Properties predicted by machine learning for real and hypothetical materials (not first-principles results):

According to ML-r2SCAN+rVV10 and r2SCAN, Bi₂Ca₂Ba (P-3m1) has an electron Frohlich coupling of 1.16.
According to ML-DFT (r2SCAN), InRh₂Gd (P6₃/mmc) has a spin polarisation at Fermi level of 10 %.
At the ML-DFT (r2SCAN) level, Cu₃Ga₃AlSr (C2/m) shows an elastic constant (C12) of 50 GPa.
At the ML-HSE06, on the structure from r2SCAN, of the electrons alone, at long wavelengths level, SnSi₂O₆ (Pbcn) shows a refractive index of 1.81.
According to ML-r2SCAN+rVV10 and r2SCAN, Ag2InGaTe2Se2 (C2) has a size of hydrostatic d of 0.30 pC/N.
At the ML-DFT (r2SCAN) level, Zr₃Si₂Sn₃ (P6₃/mcm) shows an interband ε2 (0.75 eV) of 36.0.
At the ML-DFT (r2SCAN) level, Rh₃HfMg₂ (P-3m1) shows a universal anisotropy index of 0.040.
At the ML-DFT (r2SCAN) level, MgIn2GeN4 (I-42m) shows a reflectance below the gap of 0.178.
At the ML-r2SCAN+rVV10 level, CaBaNa (C2/m) shows a rms Fermi velocity of 2.99 ×10⁵ m/s.
At the ML-r2SCAN+rVV10 level, AuCs₃O₂ (R-3c) (at 300 K) shows a lattice thermal diffusivity of 0.62 mm²/s.
According to ML-hybrid DFT (HSE06), PtRb₂O₂ (P2₁/c) has an electronic polarisability of 11.3 Å³ per formula unit.
At the ML-DFT (r2SCAN) level, SnAl₄Pd₃La₂ (P-4m2) shows a mean interband ε2 from 800 to 2500 nm of 34.0.